Estimates for ideal, clean interfaces

Crystal & Method & Remark & Ideal work of separation [J m⁻²] \\
\hline
Fm-3m SrF$_2$(111)/R-3m Sb$_2$Te$_3$(0001) junction & estimated r2SCAN+rVV10 & - & 0.28 \\
Im-3m W(110)/I4/mcm Hf$_2$Si(211) junction & estimated r2SCAN+rVV10 & - & 5.17 \\
Pnma FeB(001) on I41/amd Sn(100) & estimated r2SCAN+rVV10 & - & 2.04 \\
Ba(110) bonded to B$_2$O$_3$(01−11) (trigonal boria structure) & estimated r2SCAN+rVV10 & this method failed a lab check: a work of adhesion's change between two substrates & 0.74 \\